At the ML-DFT-r2SCAN level, trigonal BaCaO2 (P3121, #152) shows an average linear thermal expansion coefficient at 300 K of 10 ppm/°C.
According to ML-r2SCAN, quasi-harmonic to first order, orthorhombic Ga2ZrO5 (Pnma, #62) has an average linear CTE at 300 K (r2SCAN) of 7 ppm/°C.
At the ML-r2SCAN, quasi-harmonic to first order level, rhombohedral In2WN2 (R-3m, #166) shows an average linear CTE at 300 K (r2SCAN) of 11 ppm/°C.
At the ML-r2SCAN, quasi-harmonic to first order level, trigonal GaVO3 (P31m, #157) shows an average linear CTE at 300 K (r2SCAN) of 5 ppm/°C.
At the ML-r2SCAN, quasi-harmonic to first order level, monoclinic NaBS4O14 (P21, #4) shows an average linear CTE at 300 K (r2SCAN) of 22 ppm/°C.
At the ML-DFT-r2SCAN level, triclinic Zr2Sc3GaO10 (P-1, #2) shows an average linear thermal expansion coefficient at 300 K of 7 ppm/°C.
At the ML-r2SCAN, quasi-harmonic to first order level, Gd4Ti2C3ICl3 (P63/mmc) shows an average linear CTE at 300 K (r2SCAN) of 13 ppm/°C.
According to ML-r2SCAN, quasi-harmonic to first order, monoclinic Pr2TaAsO8 (C2, #5) has an average linear CTE at 300 K (r2SCAN) of 9 ppm/°C.
According to ML-DFT-r2SCAN, orthorhombic TiSi (Pnma, #62) has an average linear thermal expansion coefficient at 300 K of 8 ppm/°C.
At the ML-r2SCAN, quasi-harmonic to first order level, Er4Sb3 (I-43d) shows an average linear CTE at 300 K (r2SCAN) of 13 ppm/°C.
At the ML-DFT-r2SCAN level, orthorhombic NaCdBi (Pnma, #62) shows an average linear thermal expansion coefficient at 300 K of 24 ppm/°C.
According to ML-r2SCAN, quasi-harmonic to first order, Cs2KAu3As2 (R-3m) has an average linear CTE at 300 K (r2SCAN) of 25 ppm/°C.
According to ML-DFT-r2SCAN, orthorhombic BeSiN2 (Pna21, #33) has an average linear thermal expansion coefficient at 300 K of 3 ppm/°C.
According to ML-r2SCAN, quasi-harmonic to first order, orthorhombic Ta3Ti5Nb2N10 (Pmm2, #25) has an average linear CTE at 300 K (r2SCAN) of 6 ppm/°C.
At the ML-r2SCAN, quasi-harmonic to first order level, tetragonal YRh2P2 (P4/nmm, #129) shows an average linear CTE at 300 K (r2SCAN) of 11 ppm/°C.
According to ML-r2SCAN, quasi-harmonic to first order, cubic RhFe (Pm-3m, #221) has an average linear CTE at 300 K (r2SCAN) of 9 ppm/°C.
At the ML-DFT-r2SCAN level, tetragonal Ta3SiAgSnS3 (I4/mmm, #139) shows an average linear thermal expansion coefficient at 300 K of 10 ppm/°C.
According to ML-r2SCAN, quasi-harmonic to first order, TaMoO5 (C2/c) has an average linear CTE at 300 K (r2SCAN) of 4 ppm/°C.
At the ML-r2SCAN, quasi-harmonic to first order level, orthorhombic ErCu6Al6 (Immm, #71) shows an average linear CTE at 300 K (r2SCAN) of 13 ppm/°C.
At the ML-r2SCAN, quasi-harmonic to first order level, Cu2BeSnO4 (I-42m) shows an average linear CTE at 300 K (r2SCAN) of 8 ppm/°C.
At the ML-r2SCAN, quasi-harmonic to first order level, tetragonal MgHgSn2As4 (I-4, #82) shows an average linear CTE at 300 K (r2SCAN) of 5 ppm/°C.
At the ML-r2SCAN, quasi-harmonic to first order level, tetragonal LaGaN2 (I-42d, #122) shows an average linear CTE at 300 K (r2SCAN) of 7 ppm/°C.
At the ML-r2SCAN, quasi-harmonic to first order level, monoclinic Zr6NbAl5 (P2/m, #10) shows an average linear CTE at 300 K (r2SCAN) of 8 ppm/°C.
At the ML-r2SCAN, quasi-harmonic to first order level, triclinic Ti2TaN3 (P1, #1) shows an average linear CTE at 300 K (r2SCAN) of 6 ppm/°C.